Formula  Space group  Functional  Static dielectric constant
hexagonal CrBeDy3O7  P6_3, No. 173  ML-r2SCAN and HSE06  15
monoclinic FeTaO4 (iron(III) tantalate)  C2/m, No. 12  ML-r2SCAN+U, with HSE06's ε∞  17